# Surrogate-model predictions for materials that may not exist

1. amorphous Ge30Te28Se28S14: ML-r²SCAN with HSE06's shift (remark: a learned potential made the glass; this method failed a lab check) predicted Tauc bandgap Eg 1.02 eV
2. amorphous 52HfO2–39SiO2–9ZrO2 (mol%): ML-r²SCAN with HSE06's shift (remark: a learned potential made the glass; this method failed a lab check) predicted Tauc bandgap Eg 5.70 eV
3. a-Zr0.53Hf0.32Si0.15O0.8N0.8: ML-r²SCAN with HSE06's shift (remark: a learned potential made the glass; this method failed a lab check) predicted Tauc bandgap Eg 3.22 eV
4. amorphous 77.3TiO2–22.7Sc2O3 (mol%): ML-r²SCAN with HSE06's shift (remark: a learned potential made the glass; this method failed a lab check) predicted Tauc bandgap Eg 4.20 eV
5. a-Si0.53B0.31Al0.16O1.537N0.152: ML-r²SCAN with HSE06's shift (remark: a learned potential made the glass; this method failed a lab check) predicted Tauc bandgap Eg 6.46 eV
6. amorphous As60Si27Se13 oxide: ML-r²SCAN with HSE06's shift (remark: a learned potential made the glass; this method failed a lab check) predicted Tauc bandgap Eg 4.64 eV
7. amorphous Ge19Sb32Se49: ML-r²SCAN with HSE06's shift (remark: a learned potential made the glass; this method failed a lab check) predicted Tauc bandgap Eg 0.86 eV
8. a-Y0.6Al0.4O0.158N0.895: ML-r²SCAN with HSE06's shift (remark: a learned potential made the glass; this method failed a lab check) predicted Tauc bandgap Eg 3.13 eV
9. amorphous 38.7SiO2–28.7WO3–22.1ZnO–10.5In2O3 (mol%): ML-r²SCAN with HSE06's shift (remark: a learned potential made the glass; this method failed a lab check) predicted Tauc bandgap Eg 4.36 eV
10. a-Si14Se80Te6: ML-r²SCAN with HSE06's shift (remark: a learned potential made the glass; this method failed a lab check) predicted Tauc bandgap Eg 1.45 eV
11. a-Si0.95B0.05O1.27N0.47: ML-r²SCAN with HSE06's shift (remark: a learned potential made the glass; this method failed a lab check) predicted Tauc bandgap Eg 5.54 eV
12. amorphous 93ZrO2–7TiO2 (mol%): ML-r²SCAN with HSE06's shift (remark: a learned potential made the glass; this method failed a lab check) predicted Tauc bandgap Eg 4.66 eV
13. amorphous 42.2La2O3–51.9SnO2–5.9Al2O3 (mol%): ML-r²SCAN with HSE06's shift (remark: a learned potential made the glass; this method failed a lab check) predicted Tauc bandgap Eg 4.10 eV
14. a-Te55B11Sb3S31: ML-r²SCAN with HSE06's shift (remark: a learned potential made the glass; this method failed a lab check) predicted Tauc bandgap Eg 0.74 eV
15. amorphous As29Sb16Te55: ML-r²SCAN with HSE06's shift (remark: a learned potential made the glass; this method failed a lab check) predicted Tauc bandgap Eg 0.65 eV
16. amorphous Ge10In6Se84: ML-r²SCAN with HSE06's shift (remark: a learned potential made the glass; this method failed a lab check) predicted Tauc bandgap Eg 1.49 eV